Machine-learning estimates (not simulated directly)

- PdAuZn4 (C2/m): ML-DFT (r2SCAN) plasmonic quality −ε1/ε2 at 633 nm 1.24